Task: estimate the ML model of the study of a defect (r²SCAN, against HSE06's band edges, with one trapped carrier's self-interaction removed) result for $\mathrm{Na_{i}}$ in Ge1 Hf1 O5 Sr1 (C2/c) (remark: further charges may be stable).
Answer: defect formation energy (DFE) with E$_{F}$ at the center of the band gap, under defect-favoring growth conditions 0.91 eV

Q: What does ML-r²SCAN with HSE06 band edges give for $\mathrm{Si_{i}}$ in As2 In1 S5 Si1 Te1 (C2/m) (at the chemical potential limit most favorable to the defect) (remark: further charges may be stable)?
A: The ΔH$_{f}$ (E$_{F}$ = E$_{VBM}$ + E$_{g}$/2) is 2.28 eV.

Q: What does an ML model of the study of a defect (r²SCAN+rVV10, against HSE06's band edges) give for $\mathrm{H_{i}}$ in Cd3 Te4 Zn1 (Pmn2$_{1}$) (remark: further charges may be stable)?
A: The defect formation energy (DFE) with E$_{F}$ at the center of the band gap, under defect-favoring growth conditions is 2.03 eV.

Q: What does ML-r²SCAN+rVV10 with HSE06 band edges give for $\mathrm{Mn_{Al}}$ in chalcopyrite AgAlTe$_{2}$ (at the chemical potential limit most favorable to the defect) (remark: further charges may be stable)?
A: The ΔH$_{f}$ (E$_{F}$ = E$_{VBM}$ + E$_{g}$/2) is -0.13 eV.

Task: estimate the ML-r²SCAN with HSE06 band edges result for $\mathrm{Be_{i}}$ in Ga2 Pb1 Se2 Te2 (Cccm) (at the chemical potential limit most favorable to the defect) (remark: further charges may be stable).
Answer: ΔH$_{f}$ (E$_{F}$ = E$_{VBM}$ + E$_{g}$/2) 1.36 eV

Q: What does ML-r²SCAN with HSE06 band edges give for $\mathrm{Li_{Sr}}$ in Cs2 Sr4 Te5 (P$\bar{3}$m1) (at the chemical potential limit most favorable to the defect) (remark: further charges may be stable)?
A: The ΔH$_{f}$ (E$_{F}$ = E$_{VBM}$ + E$_{g}$/2) is 0.35 eV.

Q: What does ML-r²SCAN with HSE06 band edges give for $\mathrm{Cl_{Te}}$ in pyrite-type RuTe$_{2}$ (at the chemical potential limit most favorable to the defect) (remark: further charges may be stable)?
A: The ΔH$_{f}$ (E$_{F}$ = E$_{VBM}$ + E$_{g}$/2) is 0.53 eV.

Task: estimate the ML-r²SCAN with HSE06 band edges result for $\mathrm{Na_{Cu}}$ in Cu1 Na1 S2 (Cccm) (at the chemical potential limit most favorable to the defect) (remark: further charges may be stable).
Answer: ΔH$_{f}$ (E$_{F}$ = E$_{VBM}$ + E$_{g}$/2) 1.32 eV

Q: What does ML-r²SCAN with HSE06 band edges give for $\mathrm{Hg_{Mg}}$ in Hg3 Mg8 Pt1 S12 (P1) (at the chemical potential limit most favorable to the defect) (remark: further charges may be stable)?
A: The ΔH$_{f}$ (E$_{F}$ = E$_{VBM}$ + E$_{g}$/2) is -0.04 eV.

Task: estimate the ML-r²SCAN with HSE06 band edges result for $\mathrm{Sc_{Hf}}$ in Hf1 Mg2 O4 (C2/m) (at the chemical potential limit most favorable to the defect) (remark: further charges may be stable).
Answer: ΔH$_{f}$ (E$_{F}$ = E$_{VBM}$ + E$_{g}$/2) 0.31 eV

Q: What does an ML model of the study of a defect (r²SCAN+rVV10, against HSE06's band edges) give for $\mathrm{H_{i}}$ in Ca1 Li1 Sb1 (Pnma) (remark: further charges may be stable)?
A: The defect formation energy (DFE) with E$_{F}$ at the center of the band gap, under defect-favoring growth conditions is 1.08 eV.

Task: estimate the ML model of the study of a defect (r²SCAN+rVV10, against HSE06's band edges, with one trapped carrier's self-interaction removed) result for In on Cd's site in MgCdTe2 (P-4m2) (remark: further charges may be stable).
Answer: defect formation energy (DFE) with E$_{F}$ at the center of the band gap, under defect-favoring growth conditions 0.10 eV